# Predictions of a model fitted to DFT for possibly hypothetical materials

1. Cu8Al15RhO32 [Cmc2_1, #36]: ML-r2SCAN+U largest sphere-integrated spin magnetic moment 0.8 μ_B
2. Ge2AuAl [R3m, #160]: ML-r2SCAN+rVV10 ε′(633 nm) 3
3. NaPt2S3 [P6_3mc, #186]: ML-r2SCAN+SOC r2SCAN band gap with spin-orbit coupling 1.4 eV
4. Ba2ZnIrO6 [Fm-3m, #225], at 300 K: ML-r2SCAN heat-capacity-weighted anharmonic phonon linewidth as a percentage of frequency 2.6